Estimated by a model fitted to DFT

Crystal	Symmetry	System	Theory	Result
HfZrO4	Pc	Ba on Zr's site next to W on Hf's site, an ordered alloy	ML-HSE06	binding energy for Ba_Zr(-2) + W_Hf(-4) → Ba_Zr–W_Hf(-6) -0.61 eV
silicon	-	Au_Si substitutional defect as a nearest neighbour of Br occupying one Si site	surrogate HSE06	complex binding energy for total charge -1 1.91 eV